# Output of a DFT surrogate for materials that may not exist (not simulated directly)

Calculations on a neutral Zr vacancy in Hf3Zr6In2Ga3C5 in Amm2 (Zr-rich) with ML-r²SCAN yield a ΔEf of 4.73 eV.
Calculations on a neutral oxygen vacancy defect in calcium gallogermanate in C2 (oxygen-rich environment) with ML-r²SCAN yield a ΔEf of 3.31 eV.